# Properties predicted by machine learning

ML-HSE06 predicts that Mo$_{4}$O$_{16}$PuTe$_{3}$ in Ima2 has an ε$_{∞}$ of 5.52.
ML-r²SCAN predicts that Al$_{2}$Ca$_{3}$Ge$_{3}$O$_{12}$ garnet has a clamped-ion permittivity ε$_{∞}$ computed with the r2SCAN functional of 3.30.
ML-HSE06 gives H$_{2}$LiMgO$_{5}$Sb in P$\bar{1}$ an ε$_{∞}$ of 2.89.
ML-HSE06 gives AlCdLiTe$_{3}$ in C222 an ε$_{∞}$ of 6.06.